# A fitted model's guesses for real and hypothetical materials (not first-principles results)

[ML-PBEsol] Sm₄Y₄Co₁₉Ir₂Rh₁₉ [Pmmm]: B0 = 184 GPa
[ML-r2SCAN] SrNi₂Ga₂ [Fddd]: B0 = 77 GPa
[ML-r2SCAN] MnGeP [P-62m]: B0 = 82 GPa
[ML-r2SCAN] Sc₈Ge₂TeSe₃S₂ [C2/m]: B0 = 83 GPa
[ML-r2SCAN+rVV10] Tl₆SI₄ [P1]: B0 = 16 GPa
[ML-r2SCAN] V₃MoC₄ [P6₃/mmc]: B0 = 343 GPa
[ML-r2SCAN] TlMg₇Sn₆Te₇Se₇ [Pna2₁]: B0 = 34 GPa
[ML-r2SCAN] PoTeSe [P2₁/m]: B0 = 19 GPa